Just to confirm, the room-temperature ML-estimated compression modulus of SnFe2C is 128 gigapascals.
Just to confirm, the room-temperature ML-estimated elastic modulus E of WTiHfC3 is 450 GPa.
Just to confirm, the room-temperature ML-estimated compression modulus of As3Rh4 is 209 gigapascals.
Just to confirm, the room-temperature ML-estimated forbidden gap of K2AsO3 [Cmmm] is 4.3 electronvolts.
Just to confirm, the room-temperature ML-estimated forbidden gap of K3GaSb2 is 1.3 electronvolts.
Just to confirm, the room-temperature ML-estimated forbidden gap of Cs2SiCl6 is 6.2 electronvolts.
Just to confirm, the room-temperature ML-estimated mean atomic volume of Cu3BaB7IrO15 (P21/c, No. 14) is 7.6 Å³.
Just to confirm, the room-temperature ML-estimated high-frequency permittivity of SnMgLaSbP2 is 16.